Estimates for ideal, clean interfaces

| compound | theory | remark | work of separation [J/m²] |
|---|---|---|---|
| Pa-3 CuS2(100) on Pnnm In4Se3(010) | estimated r²SCAN+rVV10 | this method failed a lab check: work of separation | 0.33 |
| cubic Mo3Al2C (100)/cubic Au (111) interface | estimated r²SCAN+rVV10 | - | 2.96 |
| rhombohedral RbNdSe2 (0001)/tetragonal CuPN2 (100) interface | estimated r²SCAN+rVV10 | - | 0.83 |
| Pm-3m ScPt(110) on Pm-3m LaSn3(110) | estimated r²SCAN+rVV10 | - | 2.05 |
| cubic Al (110)/tetragonal SrHCl (001) interface | estimated r²SCAN+rVV10 | this method failed a lab check: work of separation | 0.26 |
| Fm-3m LaTe(100) on Cmcm CrB(010) | estimated r²SCAN+rVV10 | - | 2.25 |
| monoclinic NbTe2 (20-1)/tetragonal Cu2WS4 (001) interface | estimated r²SCAN+rVV10 | this method failed a lab check: work of separation | 0.25 |
| Fd-3m NdMg2(100) on Fm-3m LaS(100) | estimated r²SCAN+rVV10 | - | 1.26 |
| Pbcn V2C(110) on I-43m Pd16S7(110) | estimated r²SCAN+rVV10 | - | 4.72 |
| hexagonal TaB2 (10-11)/orthorhombic MoP2 (111) interface | estimated r²SCAN+rVV10 | - | 2.16 |
| cubic FeCo (110)/hexagonal MoSe2 (0001) interface | estimated r²SCAN+rVV10 | this method failed a lab check: work of separation | 1.31 |
| cubic ScNi2 (110)/hexagonal Os (0001) interface | estimated r²SCAN+rVV10 | - | 4.91 |
| cubic GeTe (110)/cubic LiAlGe (110) interface | estimated r²SCAN+rVV10 | - | 1 |
| Be (0001) on a B-terminated ScB2 (11−21) substrate | estimated r²SCAN+rVV10 | this method has passed no lab check, and failed one on pairs that react | 3.71 |
| I-4 ZnGa2Se4(100) on P4/nmm TmOI(001) | estimated r²SCAN+rVV10 | - | 0.15 |
| TiSi2 (021) [Cmcm]/cubic ZrW2 (110) interface | estimated r²SCAN+rVV10 | - | 4.67 |